Machine-learning estimates, not calculations

Crystal & Theory & Remark & Work of separation W_sep [J m-2] \\
\hline
P63/mmc Re(0001) deposited on Im-3m W(110) & estimated r2SCAN+rVV10 & - & 5.97 \\
Pm-3m ScPd3(100) deposited on Im-3m Na(110) & estimated r2SCAN+rVV10 & - & 1.7 \\
P4/mmm CuAu(110) on I4/mmm Gd2BiO2(101) & estimated r2SCAN+rVV10 & - & 1.35 \\
P4/mmm SrNb4O6(001) deposited on P-3m1 Ni2In3(01-11) & estimated r2SCAN+rVV10 & - & 1.08 \\
Fm-3m TaN(100) deposited on P-4m2 CdZnTe2(112) [zincblende (110)] & estimated r2SCAN+rVV10 & this method failed a lab check: work of separation & 0.81 \\
Fm-3m ThSe(100) deposited on P42/mnm V8N(100) & estimated r2SCAN+rVV10 & - & 2.53 \\
P-3m1 SrZn2As2(0001) deposited on I-42d AgInSe2(101) & estimated r2SCAN+rVV10 & - & 0.58 \\
P-6m2 ZrTe(10-11) deposited on I41md NbAs(103) & estimated r2SCAN+rVV10 & - & 2.22 \\
Pm-3m LaZn(110) on Pm-3n V3Si(110) & estimated r2SCAN+rVV10 & - & 3.04 \\
R-3m Sb(0001) deposited on Fm-3m MgSe(100) & estimated r2SCAN+rVV10 & this method failed a lab check: work of separation & 0.37 \\
Fe(110) on top of PtSi(210) & estimated r2SCAN+rVV10 & this method has passed no lab check, and failed one on pairs that react & 3.08 \\
P63/mmc La(0001) deposited on I41/amd Sn(101) & estimated r2SCAN+rVV10 & - & 2.3 \\
Pm-3m HoRh(111) deposited on P63mc CdSe(0001)A & estimated r2SCAN+rVV10 & this method failed a lab check: work of separation & 2.04 \\
P63/mmc Tb(0001) deposited on P-6m2 ZrTe(11-20) & estimated r2SCAN+rVV10 & - & 2.16 \\
I4/mmm SrGa4(112) on Pm-3m NbO(100) & estimated r2SCAN+rVV10 & - & 2.66 \\
Fm-3m TiN(100) deposited on P6/mmm NdGa2(10-12) & estimated r2SCAN+rVV10 & - & 1.56 \\
Fd-3m YIr2(100) deposited on C2/m Hf2Te(001) & estimated r2SCAN+rVV10 & - & 2.47 \\
Im-3m Mo(110) on P-31m Ta2N(10-10) & estimated r2SCAN+rVV10 & - & 4.37 \\
Fm-3m SrS(100) deposited on P63/mmc SrAgP(10-10) & estimated r2SCAN+rVV10 & - & 0.7 \\
Fd-3m ScNi2(110) deposited on P63/mmc Zr(0001) & estimated r2SCAN+rVV10 & - & 4.22 \\
P63/mmc Ti2AlC(0001) on I-42m Cu2CdSnS4(001) & estimated r2SCAN+rVV10 & this method failed a lab check: work of separation & 3.49 \\
Fd-3m SrPd2(100) deposited on Pm-3m LiTl(100) & estimated r2SCAN+rVV10 & - & 1.77 \\
P213 PtAl(111) deposited on P42/mmc PtS(100) & estimated r2SCAN+rVV10 & this method failed a lab check: work of separation & 2.42 \\
P63/mmc Sm(0001) deposited on Fm-3m Cs2SnCl6(111) & estimated r2SCAN+rVV10 & this method failed a lab check: work of separation & 1.5 \\
Pm-3m ErMg(100) deposited on P6/mmm LaGa2(10-12) & estimated r2SCAN+rVV10 & - & 2.42 \\
Fm-3m KI(110) on I-42d CdSiAs2(110) & estimated r2SCAN+rVV10 & - & 0.26 \\
Fm-3m Ag(100) on Pm-3m LaCd(111) & estimated r2SCAN+rVV10 & - & 1.91 \\
Fm-3m PaAs(100) deposited on Pm-3m HoTl(100) & estimated r2SCAN+rVV10 & - & 2.28 \\
CuZn(110) on CaSnO3(001) (orthorhombic perovskite structure) & estimated r2SCAN+rVV10 & this method failed a lab check: a work of adhesion's change between two substrates & 1.22 \\
Fm-3m Ir(100) deposited on P63/mmc ScTe(10-11) & estimated r2SCAN+rVV10 & - & 4.15 \\
P42/nmc ZrO2(101) deposited on Pbcn Rh2S3(100) & estimated r2SCAN+rVV10 & - & 0.74 \\
Pnma Fe3C(010) deposited on P63/mmc TiSe(10-10) & estimated r2SCAN+rVV10 & - & 2.44 \\